In place of calculations or measurements, all entries below give a machine-learned model's estimate of what the named method would yield. Some random noise has been added.

The ML-estimated HSE06 number for the total binding energy of the GaC3V complex in diamond-cubic germanium (Fd-3m) (remark: all defects neutral) is about 1.3 eV.
The ML-estimated HSE06 functional places the association energy (energy cost of separating the pair) for neutral pair from neutral constituents for a nearest-neighbor Si_{S}–Sc_{i} pair in molybdenite (molybdenum(IV) sulfide) (P63/mmc, No. 194) at 1.8 eV.
Checked the ML-estimated HSE06 binding energy (positive if they attract) (between neutral defects) for the Pt(Si)–Sc(i) pair in silicon (Si) and got about 1.8 eV.
Note on the magnesium–aluminum complex (Mg_Zr–Al_i) in ordered Hf0.5Zr0.5O2 (Pc, an ordered alloy): E_b for neutral defects (energy released on pairing) with ML-estimated HSE06 is 6.8 eV.
Within ML-estimated r2SCAN, the relaxed adhesion energy (work per area to split the interface, minimized over which surface keeps the impurity) for the interface between Au (111) and Nb-terminated NbB2 (0001) (aluminium diboride type) containing 1.08 ML of sulfur (remark: not checked against measurements) comes to about 0.5 J/m2.
Going by ML-estimated HSE06, the binding energy for neutral defects (positive if bound) for interstitial Na next to interstitial Sc in α-quartz SiO2 (P3221) should be 0.4 eV.
The ML-estimated r2SCAN data give the segregation energy (negative when the best interface site is more stable than a site inside the semiconductor) for one copper atom in an interstitial position at the TiPt8/Si (110) interface (remark: an idealized interface) as -1.5 eV.
Our ML-estimated HSE06 estimate of the Eb (neutral pair from neutral constituents, energy cost of separating the pair) for a complex of the Ta interstitial and S-site C in zinc blende ZnS (F-43m) is 5.3 eV.
As for a film of Pb (001) on B-terminated NbB2 (0001) (aluminium diboride type) with 6.0 magnesium atoms per square nanometre at the interface (remark: not checked against measurements), the work of adhesion (energy per area to part the interface into relaxed surfaces, leaving the impurity where the energy is lower) with ML-estimated r2SCAN comes out at 0.7 J/m2.
Next is interstitial gold where HfRh meets Si (001) (remark: an idealized interface), where ML-estimated r2SCAN puts the bulk-to-interface segregation energy at about -2.6 eV.
Note that the ML-estimated HSE06 binding energy for neutral defects (positive = bound) for Ag on Si's site next to interstitial Pd in diamond cubic Si (Fd-3m) is 1.7 eV.
The ML-estimated r2SCAN prediction for the relaxed interfacial work of separation of the W (110)/Pd2Si (11-21) (Fe2P type) interface after the addition of 0.88 ML of oxygen (remark: not checked against measurements) is about 0.6 J/m2.
If ML-estimated HSE06 is used for a Fe_Zn-Hᵢ pair in zincblende ZnSe, the resulting association energy (neutral pair from neutral constituents, energy cost of separating the pair) is about 2.3 eV.
The ML-estimated r2SCAN number for the segregation energy (best interface site versus semiconductor bulk, negative values favour pile-up) of interstitial molybdenum at the interface of Ti (hcp) on Si (110) (remark: an idealized interface) is -3.8 eV.
As for Sb (0001) in contact with W2B (101) (CuAl2 type) across an interface containing chlorine at 1.83 monolayer coverage (remark: this method has passed no lab check, and failed one on pairs that react), the relaxed separation work with ML-estimated r2SCAN+rVV10 comes out at 0.3 J/m2.
The predicted interstitial detachment energy (cost of moving the added interstitial far from the cluster, all species neutral) for nickel at an interstitial site trapped by the P2V cluster in diamond-cubic Ge (Fd-3m), using ML-estimated HSE06, is 3.4 eV.
For reference, the ML-estimated HSE06 trapping energy (energy released when the neutral cluster binds one more neutral interstitial) for a single N4V defect in germanium with the sulfur interstitial attached is 2.1 eV.
We consider Nb (110) on LiTaO3 (10-10) (lithium niobate type) with 1.1e15 atoms/cm² of hydrogen trapped beneath the film (remark: not checked against measurements), for which the ML-estimated r2SCAN relaxed separation work is 0.9 J/m2.
